Output of a DFT surrogate for materials that may not exist:

Ir₃Al–a-HfO₂ interface
functional: ML-r2SCAN
remark: a learned potential made the glass; this method failed a lab check
effective work function: 4.4 eV